Estimated by a model fitted to DFT

According to surrogate r²SCAN+rVV10, Cmcm VB(010) on Pnma Nb2C(201) has a work of separation of 5.8 J/m². At the surrogate r²SCAN+rVV10 level, Pm-3n V3Sn(100) on Fd-3m LaNi2(110) shows a work of separation of 3.2 J/m². According to surrogate r²SCAN+rVV10, the interface between CoAl (110) and Ti-terminated CaTiO3 (010) (remark: this method failed a lab check: a work of adhesion's change between two substrates) has a work of separation of 1.6 J/m². At the surrogate r²SCAN+rVV10 level, orthorhombic InS (101) on top of ilmenite-type CaSnO3 (01-12) shows a work of separation of 1 J/m².